Estimated by a model fitted to DFT

| Formula | Functional | Remark | Work of separation W_sep [J m-2] |
|---|---|---|---|
| Fd-3m Ti2C(100) on F-43m TiNiSn(110) | ML-estimated r²SCAN+rVV10 | this method failed a lab check: work of separation | 3.5 |
| orthorhombic lanthanum chromite (110)/hexagonal silver cobalt oxide (0001) stack | ML-estimated r²SCAN+rVV10 | - | 1.5 |
| tetragonal Mo₅Ge₃(100)/tetragonal Ta₂Se(001) stack | ML-estimated r²SCAN+rVV10 | - | 1.1 |
| δ-NbN(100)/hexagonal tantalum diboride (101̄1) stack | ML-estimated r²SCAN+rVV10 | - | 2.3 |
| rhombohedral magnesium carbonate (101̄4)/anti-Ruddlesden–Popper Ca₄Bi₂O(001) stack | ML-estimated r²SCAN+rVV10 | - | 0.6 |
| hexagonal Pt₂Si₃(0001)/rhombohedral SrZrN₂(101̄4) stack | ML-estimated r²SCAN+rVV10 | this method failed a lab check: work of separation | 1.9 |
| tetragonal platinum(II) sulfide (101)/tetragonal KInTe₂(110) stack | ML-estimated r²SCAN+rVV10 | - | 1 |
| cubic cobalt disilicide (111)/cubic AuZn(100) stack | ML-estimated r²SCAN+rVV10 | - | 2.5 |
| tetragonal Ti₅Si₄(001)/tetragonal strontium hydride chloride (001) stack | ML-estimated r²SCAN+rVV10 | this method failed a lab check: work of separation | 0.5 |
| tetragonal Pd₄Se(001)/cubic potassium oxide (111) stack | ML-estimated r²SCAN+rVV10 | this method failed a lab check: work of separation | 1.2 |
| Ce(111) on WO3(001) (monoclinic tungsten trioxide structure) | ML-estimated r²SCAN+rVV10 | this method failed a lab check: a work of adhesion's change between two substrates | 3.1 |
| tetragonal titanium diantimonide (110)/monoclinic molybdenum dioxide (010) stack | ML-estimated r²SCAN+rVV10 | - | 2.6 |
| tetragonal titanium aluminide (110)/monoclinic hafnium tritelluride (001) stack | ML-estimated r²SCAN+rVV10 | - | 1.4 |
| P4/mmm MnIr(110) on Cmcm La3TaO7(001) | ML-estimated r²SCAN+rVV10 | this method failed a lab check: work of separation | 1.8 |
| defect chalcopyrite zinc indium selenide (100)/PbFCl-type lanthanum fluorosulfide (001) stack | ML-estimated r²SCAN+rVV10 | - | 0.3 |
| Fm-3m LiF(100) on Pca21 PtGeSe(100) | ML-estimated r²SCAN+rVV10 | - | 0.4 |